Machine-learning estimates, not calculations

At the ML-estimated HSE06 level, a Ca-on-Zr substitution neighboring a Mg-on-Zr substitution in monoclinic zirconium(IV) oxide in P2_1/c, monoclinic (remark: shallow levels aren't counted) shows an ε(0/-2) − E_v of 1.33 eV.
At the estimated r²SCAN level, diffusion of interstitial Bi in rhombohedral lanthanum aluminium oxide in R-3c, rhombohedral (singly positive) shows a migration barrier of 1.15 eV.
According to ML-predicted HSE06, a Na-on-Ga substitution neighboring a Ni-on-Ga substitution in wurtzite gallium mononitride has an E_bind ((Na_Ga-Ni_Ga)^-1 from Na_Ga^-1 + Ni_Ga^0, positive if bound) of 0.68 eV.
According to ML-HSE06, diffusion of interstitial P in monoclinic hafnium(IV) oxide in P2_1/c, monoclinic (triply positive) has a migration barrier of 2.72 eV.